Estimated by a model fitted to DFT

## tetragonal NbP(103) on top of face-centered cubic Pt(100)
surrogate r²SCAN+rVV10 results
work of separation: 4.15 J/m²

## tetragonal TaO2(110) on top of cubic Fe(110)
surrogate r²SCAN+rVV10 results
work of separation: 2.35 J/m²

## orthorhombic PdGe(101) on top of orthorhombic PtGe2(110)
surrogate r²SCAN+rVV10 results
work of separation: 1.76 J/m²

## Fd-3m LuRh2(110) on Pm-3m PrCd(110)
surrogate r²SCAN+rVV10 results
work of separation: 3.41 J/m²

## Pt(001) on Sn-ended Ti2SnC(0001) (211 MAX structure)
surrogate r²SCAN+rVV10 results
remark: this method has passed no lab check, and failed one on pairs that react
work of separation: 4.01 J/m²

## Cmcm Pd3S(001) on Fm-3m ThP(100)
surrogate r²SCAN+rVV10 results
work of separation: 2.48 J/m²

## Pm-3n Mo3Ge(111) on Fm-3m Cu(100)
surrogate r²SCAN+rVV10 results
work of separation: 3.46 J/m²

## P63/mmc Tm(10-10) on Pm-3m Cu3Au(111)
surrogate r²SCAN+rVV10 results
work of separation: 3.06 J/m²

## chalcopyrite CaGeN2(001) on top of stannite-type Ag2ZnSnS4(001)
surrogate r²SCAN+rVV10 results
work of separation: 1.2 J/m²

## body-centered cubic Na(100) on top of cubic LuS(100)
surrogate r²SCAN+rVV10 results
work of separation: 0.42 J/m²

## hexagonal Zr(10-11) on top of C49 HfGe2(021)
surrogate r²SCAN+rVV10 results
work of separation: 3.44 J/m²

## orthorhombic perovskite-type YAlO3(001) with a Re(0001) overlayer
surrogate r²SCAN+rVV10 results
remark: this method failed a lab check: a work of adhesion's change between two substrates
work of separation: 1.74 J/m²

## cubic LaNi2(111) on top of trigonal NiTe2(0001)
surrogate r²SCAN+rVV10 results
work of separation: 1.97 J/m²

## Pnnm CuSe2(001) on P63/mmc TaS2(0001)
surrogate r²SCAN+rVV10 results
work of separation: 0.34 J/m²

## β-Li3Sb(110) on top of orthorhombic GeSe(100)
surrogate r²SCAN+rVV10 results
work of separation: 0.66 J/m²

## δ-TaNi3(010) on top of monoclinic TiO(001)
surrogate r²SCAN+rVV10 results
work of separation: 3.66 J/m²